Predictions of a model fitted to DFT for real and hypothetical materials (not calculations)

amorphous Al0.7Ta0.3O1.54N0.17 on GaSb / ML-r2SCAN with hybrid band edges (remark: a learned potential made the glass; this method failed a lab check) / electron barrier: 1.9 eV
Zr2Cu on InP(110) / ML-r2SCAN with HSE06 band edges (remark: this method failed a lab check) / electron barrier: 0.3 eV
ZrPdGe (space group F-43m) / ML-r²SCAN / mean lattice thermal conductivity with one isotope of each element at 300 K by the Boltzmann equation in r2SCAN: 20 W/(m K)
BaB2Te4 (space group P-1) / ML-HSE / electronic permittivity: 7.0
MgZn2Cu (space group Cmme), (110) surface / ML-r2SCAN+rVV10 / work function: 4.1 eV
Ba₄PtAu₂ (space group No. 12) / ML-r²SCAN / predicted band gap: 0.0 eV
Sr₂ScCu₂Ag (space group No. 216), Cu_Ag–Ag_Cu double antisite, charge: 0 / ML-r²SCAN / energy to exchange two nearby atoms: -0.1 eV
Ca3Sn2H12 (space group P-3m1) / ML-HSE / predicted band gap: 2.3 eV